Calculated results with some random noise added

{"formula": "hexagonal lanthanum oxide", "sg": "P-3m1", "case": "interstitial Ga (Ga_i) diffusion, q = +3", "xc": "approximate DFT (r2SCAN)", "remark": "The lowest form's or the saddle's largest moves, in the smaller cell and then in HSE06, add up to over 0.8 Å, so HSE06's value is less sure", "migration barrier (within the (0 0 1) plane) [eV]": 1.06}